Estimates, from a fitted model

# ML-estimated average volume per atom [Å³]; ML-estimated polycrystalline bulk modulus [GPa]; ML-estimated thermal conductivity [W m⁻¹ K⁻¹]
Fe0.44Cu0.56Ga2S4 [F-43m] 19.44, 70, 2.6
La6K3BrO10 19.15, 72, 1.6
V2SnSrO8 14.65, 59, 3.3
Y0.4Lu0.6PdGe 18.68, 119, 12
MgMnNiTi3O9 10.52, 177, 2.9
Au6Sn3Cr2Ca5 22.5, 74, 5.8
NaNb1.92NdO7Sb0.08 13.14, 105, 1.2
GeBr3 33.8, 8.5, 1.1